ML-r2SCAN+rVV10 gives AlSiS3 (2L) (remark: this method failed a lab check) a separation energy per unit area of 0.25 J m⁻². ML-DFT (r2SCAN) gives TiHf5C6 (C2/m) a r2SCAN plasma frequency of 3.6 eV. ML-DFT (r2SCAN) predicts that V3Mo on amorphous ZrO2 (remark: a learned potential made the glass; this method failed a lab check) has an effective metal work function of 3.9 eV. ML-DFT (r2SCAN) gives Al3GePo4 (Pm-3m) a modulus of rigidity of 25 GPa. ML-r2SCAN+rVV10 gives an AlSb(110) (F-43m)/CdCN2(11-20) (R-3m) junction (remark: this method failed a lab check) a work of separation per unit area of 1.0 J m⁻². ML-r2SCAN+D3 gives Te40As37Se14Ga9 glass (remark: a learned potential made the glass) a ΔE_form of 0.0 eV atom⁻¹. ML-r2SCAN+rVV10 with HSE06 band edges predicts that GeSe(100) (Pnma) covered by LiBr(100) (Fm-3m) has a band offset VBM(LiBr) − VBM(GeSe) of -2.1 eV. ML-DFT (r2SCAN) gives a (331) slab of SnIr2Mn3 (Fd-3m) a surface formation energy of 1.5 J m⁻². ML-r2SCAN+rVV10 gives amorphous Al78Ir12Sr10 oxide (remark: a learned potential made the glass) a per-atom formation energy of -3.1 eV atom⁻¹. an ML model of the study of a defect (r2SCAN+rVV10, against HSE06's band edges) predicts that a substitutional oxygen impurity at the sulfur site in HfSrS3 (C2/m) (remark: further charges may be stable) has an E_form (mid-gap Fermi level, growth conditions favoring the defect) of 0.8 eV. ML-r2SCAN+rVV10 gives Pd3GaY6Se4 (I4/mmm) a ΔE_f of -1.5 eV atom⁻¹. ML-r2SCAN+rVV10 gives Rb2AsU3S8 (R3m) a m_h* of 8 mₑ. ML-DFT (r2SCAN) predicts that a (0001) slab of SnMg4B2 (R3m) has a surface formation energy of 0.6 J m⁻². ML-r2SCAN with HSE06 band edges predicts that a missing oxygen atom in InGeO3 (P-31m) (remark: further charges may be stable) has a (+/0) CTL above the VBM of 1.3 eV. ML-r2SCAN with HSE06 band edges predicts that a missing selenium atom in SnCo4Se8 (F-43m) (defect formation energy minimized over growth conditions) (remark: further charges may be stable) has a defect formation energy at mid-gap of 1.3 eV. ML-DFT (r2SCAN) predicts that Ru3O6H (Pmn21) has a B_0 of 229 GPa.